Surrogate-model predictions

With estimated r2SCAN+rVV10, we obtain for a CaAgAs(10-10) (P-62m)/lutetium orthovanadate (100) (I41/amd) junction a separation work of 0.85 J/m2.
With estimated r2SCAN+rVV10, we obtain for a VTc(110) (Pm-3m)/carbon(111) (Fd-3m) junction (remark: this method failed a lab check: work of separation) a separation work of 5.7 J/m2.
Calculations on a silicon ditelluride (10-10) (P-3m1)/RbLaO2(0001) (R-3m) junction with estimated r2SCAN+rVV10 (remark: this method failed a lab check: work of separation) yield a separation work of 0.51 J/m2.
Calculations on a magnesium(0001) (P63/mmc)/Pd3Te2(010) (Cmcm) junction with estimated r2SCAN+rVV10 yield a separation work of 1.89 J/m2.
With estimated r2SCAN+rVV10, we obtain for a rhodium(111) (Fm-3m)/CaZn2As2(0001) (P-3m1) junction (remark: this method failed a lab check: work of separation) a separation work of 2.34 J/m2.
With estimated r2SCAN+rVV10, we obtain for F-43m VFeSb(100) on Pnma CaZrO3(010) a separation work of 1.7 J/m2.
Calculations on Cmmm Nb5B6(010) on Ccce AuSn4(010) with estimated r2SCAN+rVV10 yield a separation work of 2.96 J/m2.
Calculations on a Ni3Ge(110) (Pm-3m)/titanium(10-10) (P63/mmc) junction with estimated r2SCAN+rVV10 yield a separation work of 5.12 J/m2.
With estimated r2SCAN+rVV10, we obtain for I4/mmm Y2BiO2(101) on Pnma PdGe(011) a separation work of 1.23 J/m2.
With estimated r2SCAN+rVV10, we obtain for a palladium diarsenide (111) (Pa-3)/carbon(0001) (P63/mmc) junction a separation work of 0.47 J/m2.
Calculations on a PaIr3(100) (Pm-3m)/dimolybdenum boride (101) (I4/mcm) junction with estimated r2SCAN+rVV10 yield a separation work of 5.29 J/m2.
Calculations on a Zr5Si3(10-11) (P63/mcm)/rubidium azide (100) (I4/mcm) junction with estimated r2SCAN+rVV10 (remark: this method failed a lab check: work of separation) yield a separation work of 0.98 J/m2.